At the ML-DD-RSH-CAM level, Se on the Bi site (SeBi) in Ba3Sc2Bi4 (space group C2/m, No. 12) (remark: further charges may be stable) shows a transition level above valence band (+1/0) of 0.7 eV.
At the ML-HSE level, H at an interstitial site (H_i) in boron nitride (space group P6_3mc, No. 186) (remark: further charges may be stable) shows a transition level above valence band (+1/0) of 3.7 eV.
At the ML-DD-RSH-CAM level, Sb on the Sn site (SbSn) in Pr4MgCr4SnSe14 (space group Pc, No. 7) (remark: further charges may be stable; 4f levels left out) shows a transition level above valence band (+1/0) of 0.8 eV.
At the ML-HSE level, C on P's site in ScPO4 (space group P63mc) (remark: further charges may be stable) shows a transition level above valence band (+1/0) of 1.1 eV.
According to ML-r2SCAN with HSE06 band edges, Br on the O site (BrO) in ordered AgIn0.5Al0.5O2 (space group P-3m1, No. 164) (remark: further charges may be stable) has a transition level above valence band (+1/0) of 2.0 eV.
At the ML-DD-RSH-CAM level, N on Si's site in MgSiAsP (space group Cc) (remark: further charges may be stable) shows a transition level above valence band (+1/0) of 1.0 eV.
According to ML-HSE, Si on the Al site (SiAl) in ZnAlAsS (space group R3m, No. 160) (remark: further charges may be stable) has a transition level above valence band (+1/0) of 2.3 eV.
At the ML-DD-RSH-CAM level, Li on the Ca site (LiCa) in Ca3TiN3 (space group Cmcm, No. 63) (remark: further charges may be stable) shows a transition level above valence band (+1/0) of 0.2 eV.
At the ML-r2SCAN+rVV10 with HSE06 band edges level, a vacancy on the Cd sublattice (VCd) in K4CdSb2 (space group R-3m, No. 166) (remark: further charges may be stable) shows a transition level above valence band (+1/0) of 0.6 eV.
At the ML-r2SCAN with HSE06 band edges level, a native O interstitial (O_i) in RbCaP3O9 (space group P-6c2, No. 188) (remark: further charges may be stable) shows a transition level above valence band (+1/0) of 1.3 eV.
According to ML-r2SCAN with HSE06 band edges, Mo on the vanadium site (Mo_V) in calcium pyrovanadate (space group C2/m, No. 12) (remark: further charges may be stable) has a transition level above valence band (+1/0) of 3.7 eV.
At the ML-r2SCAN with HSE06 band edges level, Re on the vanadium site (Re_V) in zinc metavanadate (space group C2/m, No. 12) (remark: further charges may be stable) shows a transition level above valence band (+1/0) of 2.9 eV.
According to ML-DD-RSH-CAM, interstitial H in Cu3NbTe4 (space group P-43m) (remark: further charges may be stable) has a transition level above valence band (+1/0) of 0.5 eV.
According to ML-HSE, a vacancy on the F sublattice (VF) in KTlReF6 (space group P-31c, No. 163) (remark: further charges may be stable) has a transition level above valence band (+1/0) of 1.6 eV.
At the ML-DD-RSH-CAM level, a Nb antisite on the Lu site (NbLu) in lutetium niobate (space group I4_1/a, No. 88) (remark: further charges may be stable) shows a transition level above valence band (+1/0) of 4.9 eV.
According to ML-HSE, a native Po interstitial (Po_i) in ordered Mg0.75Zn0.25Po (space group P-43m, No. 215) (remark: further charges may be stable) has a transition level above valence band (+1/0) of 0.4 eV.